Estimates, from a fitted model

For each compound: ML-estimated fundamental gap [electron-volts]; ML-estimated compression modulus [gigapascals]; ML-estimated average atomic volume [Å³]; ML-estimated Debye temperature θ_D [kelvin]; ML-estimated formation enthalpy per atom [eV/atom]
CrCu2DyO9W2 is 1.63, 130, 12.01, 377, -2.23
Ta0.42Hf0.58N0.5O1.5 is 2.26, 220, 11.40, 444, -2.97
Br4C4O2S is 2.89, 8, 21.8, 147, -0.20
K9PrTe6 is 2.34, 17, 41.0, 157, -1.26
CdCsNdSe3 is 2.49, 24, 32.2, 163, -1.56
Na5NbO4W is 1.64, 67, 14.81, 375, -1.70
Nb2S6Zn is 1.16, 45, 20.5, 277, -1.00
trigonal ZnCu1.94Rb0.06GeS4 [P3_121] is 2.21, 80, 18.98, 342, -0.59